According to ML-r2SCAN+rVV10 with HSE06 band edges, the orthorhombic Na2PtO2(010)/cubic AlAs(110) heterojunction, coincidence cell 2 has a ΔE_v (Na2PtO2 relative to AlAs) of -0.41 eV.
According to ML-r2SCAN+rVV10 with HSE06 band edges, R3m InSe(0001) on I-42d ZnGeP2(101), fit 3 has a ΔE_v (InSe relative to ZnGeP2) of -0.49 eV.